Predictions of a model fitted to DFT for real and hypothetical materials (not simulated directly).

ML-DFT (r2SCAN) run on La3Ta2 (space group #139) finished: hydrostatic bulk modulus = 45 GPa